Surrogate-model predictions

Compound	Symmetry	Case	Theory	Remark	Result
SiC	F-43m	Cu migration by the vacancy mechanism, 3C, on C's site, paired with a vacancy of C, charge -1	ML-r2SCAN	-	migration barrier 5.13 eV
HfO2	Pca21	Ta on Hf's site next to W on Hf's site	ML-estimated HSE06	-	pair binding energy (Ta_Hf^{2-} + W_Hf^{3-} ⇌ (Ta_Hf-W_Hf)^{5-}, positive = bound) 0.1 eV
monoclinic O2Zr	P2_1/c	Al_Zr-Zn_Zr pair	estimated HSE06	-	pair binding energy (Al_Zr^{0} + Zn_Zr^{+} ⇌ (Al_Zr-Zn_Zr)^{+}, positive = bound) 1.26 eV
c-Si	-	Na_i-Si_i pair	ML-estimated HSE06	shallow levels aren't counted	(+/0) CTL above the VBM 0.64 eV